Formula  Symmetry  System  Functional  Remark  Result
As2Nb6O31Pb8Zn3  Amm2, #38  -  ML-r²SCAN  -  bulk modulus 117 GPa
C8S7W  P4_332, #212  -  ML-r²SCAN  -  formation energy 0.17 eV per atom
LaN3Rh  Cmmm, #65  -  ML-r²SCAN  -  shear modulus 42.6 GPa
amorphous Hf81La12Ti7 oxide  -  -  ML-r²SCAN  a learned potential made the glass  static dielectric constant 20.4
CuO6Zr2  P4_2/mnm, #136  -  ML-r2SCAN, quasi-harmonic to first order  -  mean linear thermal expansion at 300 K by r2SCAN 6.5 10⁻⁶/K
Y in Cu at 750 K  -  -  ML-r²SCAN  -  free energy of segregation to grain boundaries -1.42 eV
CaY4Zn8AgGe2  P63mc  (10-10) surface  an ML model of the study of adsorption in HSE06 (starting from r2SCAN+rVV10's structures)  -  adsorption energy of H by HSE06 -0.82 eV
Al4C7Pt3Sc10  R-3m, #166  -  ML-r²SCAN  -  phonon-limited resistivity at 300 K 43.8 μΩ cm
BaN10Si7  Pc, #7  neutral vacancy on the silicon sublattice, Si-rich  ML-r²SCAN  -  formation energy 9.73 eV
BiFO4W  C2/m, #12  (3 1 -2) face, from the bulk band edges  ML-HSE06  -  ionization energy 8.47 eV
HfInPd5  P4/mmm, #123  (1 1 2) face  ML-r²SCAN  -  work function 4.64 eV
GaIr6Mn2Ta4  Pm, #6  -  ML-GGA-PBEsol  -  phonon-limited resistivity at 300 K 71 μΩ cm